These calculated values have been blurred a little, so none is exact.

The predicted energy of segregation to the interface from within In0.25Ga0.75N for Al in place of Ga or In at the interface of In0.25Ga0.75N on GaN(0001) (0.71×10¹⁴ per cm²), using approximate r²SCAN, is 0.0 eV.
The short answer is that the approximate r²SCAN energy of segregation to the interface from within Si0.5Ge0.5 for the Si0.5Ge0.5/Si(110) heterostructure with an interfacial Ge or Si atom replaced by Be (impurity sheet density 1.19×10¹⁴ cm⁻²) (remark: the alloy is an ordered stand-in) is about 0.1 eV.
Modelling Na as an interstitial at the interface of GaAs on Ge(110) (1.46×10¹⁴ per cm²) with approximate r²SCAN, one finds that the E_seg (from bulk Ge) is -0.1 eV.
The approximate HSE functional places the energy of segregation to the interface from within Al0.25Ga0.75As for Mg substituting for Al or Ga at the Al0.25Ga0.75As/GaAs(001) interface (impurity sheet density 1.56×10¹⁴ cm⁻²) at about 0.01 eV.
Approximate r²SCAN puts the energy of segregation to the interface from within In0.5Al0.5P for Be substituting for Al, Ga or In at the In0.5Al0.5P/In0.5Ga0.5P(001) interface (impurity sheet density 0.78×10¹⁴ cm⁻²) at -0.2 eV.
The approximate r²SCAN energy of segregation to the interface from within GaN for substitutional Bi on the N site at the AlN/GaN(0001) interface (impurity sheet density 2.85×10¹⁴ cm⁻²) is about 0.0 eV.
In the approximate HSE description of In substituting for Al or Ga at the Al0.5Ga0.5As/GaAs(001) interface (impurity sheet density 1.56×10¹⁴ cm⁻²), the energy of segregation to the interface from within GaAs is about 0.0 eV.
As for Sn in place of Ge or Si at the interface of Si0.5Ge0.5 on Si(001) (0.84×10¹⁴ per cm²) (remark: the alloy is an ordered stand-in), the E_seg (from bulk Si) with approximate r²SCAN comes out at about 0.0 eV.
[approximate HSE] The E_seg (from bulk Ge) for Pb in place of Ge or Si at the interface of Ge on Si(111) (1.95×10¹⁴ per cm²) is -0.2 eV.
